Surrogate-model predictions

Calculations on a nearest-neighbor pair of an extra, interstitial O atom and substitutional La on the Si sublattice in 4H-SiC with ML-estimated HSE06 (remark: shallow levels aren't counted) yield a transition level above valence band (-1/-3) of 2.93 eV.
Calculations on a complex of magnesium in place of one hafnium atom and oxygen substituting for hafnium in monoclinic HfO2 with surrogate HSE06 (remark: shallow levels aren't counted) yield a thermodynamic charge transition level (-4/-5) from the valence band of 4.78 eV.
Calculations on As on O's site next to Cl on O's site in α-Al2O3 with ML-HSE06 (remark: shallow levels aren't counted) yield a ε(+6/+5) referenced to the valence band edge of 0.09 eV.